A machine-learned model estimated all of the following values to approximate the stated functional; they are not calculations or measurements. Some random noise has been added.

The entry for an interstitial Zr atom trapped at a vacancy left by a missing O atom in rutile SnO2 records the estimated HSE06 complex binding energy (sum of the two neutral formation energies minus that of the neutral pair) as 0.9 eV.
For reference, the estimated r2SCAN segregation energy (best interface site versus semiconductor bulk, negative values favour pile-up) for one Cl atom in an interstitial position at the BaSi/Ge(111) interface (remark: an idealized interface) is -4.97 eV.
The vacancy-dopant cluster binding energy (amount by which the neutral cluster lies below all its isolated neutral parts) that estimated HSE06 assigns to a cluster of two Se and two As substituted next to a vacancy in silicon is 9.20 eV.
Note on interstitial Ta at the Yb/Si(111) interface (remark: an idealized interface): dopant segregation energy with estimated r2SCAN is about -1.6 eV.
For the S interstitial as a nearest neighbour of an interstitial O atom in bulk hexagonal BN, the estimated HSE06 defect binding energy (pair and separate parts all uncharged, positive means bound) is 2.5 eV.
The estimated r2SCAN number for the interface segregation energy (lowest-energy interface site minus semiconductor bulk site) of the Pt_i defect placed at the amorphous Sc0.9Si0.1O1.55-on-Ge(001) interface (remark: an idealized interface; a learned potential made the glass) is -1.4 eV.
Estimated work of separation after relaxation for the RuAl(110)/B-ended aluminium diboride-type ZrB2(0001) boundary decorated with 1.3e15 atoms/cm² of F (remark: not checked against measurements) (estimated r2SCAN): about 0.2 J/m².
With estimated HSE06, the neutral binding energy (referenced to the two isolated neutral defects, positive if pairing is favoured) for SiGe, ordered as zinc blende (the real alloy is random) containing the Au_i defect and Cr substituting for Ge as nearest neighbours is 1.3 eV.
If you need the work of adhesion (energy per area to part the interface into relaxed surfaces, leaving the impurity where the energy is lower) for B2O3(01-11) (trigonal boria structure) coated with Cu(111), with F at a dose of 2.6e14 cm^-2 at the boundary (remark: not checked against measurements), estimated r2SCAN gives 0.4 J/m2.
